Calculated results with some random noise added

Formula & Symmetry & System & Functional & Remark & Result \\
\hline
CuAu-I ordered InGaAs2 & P-4m2 & S on As's site next to interstitial H, an ordered alloy & approximate HSE & - & transition level below conduction band (+2/0) 0.49 eV \\
rhombohedral perovskite lanthanum aluminate & - & N substitutional on O & approximate HSE & - & transition level below conduction band (+3/0) 4.72 eV \\
ordered Hf$_{0.5}$Zr$_{0.5}$O$_{2}$ & Pc & defect pair of a W substitutional on Hf and a N substitutional on O, chemically ordered alloy & approximate HSE & a level of N_O–W_Hf may be missing & transition level below conduction band (0/-1) 1.35 eV \\
h-BN & P63/mmc & Be on B's site next to C on N's site & approximate HSE & - & transition level below conduction band (+1/0) 5.13 eV \\